{"compound": "Al₃La₆P₂Se", "space_group": "C2/m", "method": "ML-DFT (r2SCAN)", "solar absorptance at zero transmittance [%]": 54.7}
{"compound": "film of hexagonal MoS₂ (0001) on orthorhombic ZnSiN₂ (010), fit 3", "method": "ML-r2SCAN+rVV10 with HSE06 band edges", "conduction band offset (MoS₂ relative to ZnSiN₂) [eV]": -2.12}